formula; symmetry; theory; ε_∞
BaCaSnO4; P1; ML-hybrid DFT (HSE06); 3.65